Values estimated by a neural network for possibly hypothetical materials (not first-principles results):

With ML-r2SCAN+rVV10 shifted to the HSE06 gap, we obtain for the copper tantalum chromium telluride Cu6TaCrTe8 (P-42m) a birefringence (λ = 589 nm) of 0.159.
Calculations on the francium copper fluoride Fr2CuF6 (I4/mmm) with ML-r2SCAN shifted to the HSE06 gap yield a birefringence (λ = 589 nm) of 0.070.
Calculations on the neptunium niobium oxide NpNbO4 (C2/c) with ML-r2SCAN shifted to the HSE06 gap yield a birefringence (λ = 589 nm) of 0.55.
With ML-r2SCAN+rVV10 shifted to the HSE06 gap, we obtain for the potassium platinum protactinium sulfide KPtPaS3 (Cmcm) a birefringence (λ = 589 nm) of 1.38.
With ML-r2SCAN+rVV10 shifted to the HSE06 gap, we obtain for AgZn2AlTe4 (I-42m) a birefringence (λ = 589 nm) of 0.0169.
With ML-r2SCAN+rVV10 shifted to the HSE06 gap, we obtain for C12H12Br4N2O4 (C2/c) a birefringence (λ = 589 nm) of 0.26.
Calculations on Sr3SiN3F (C2/c) with ML-r2SCAN shifted to the HSE06 gap yield a birefringence (λ = 589 nm) of 0.069.
With ML-r2SCAN shifted to the HSE06 gap, we obtain for AgLiS4O14 (P-1) a birefringence (λ = 589 nm) of 0.92.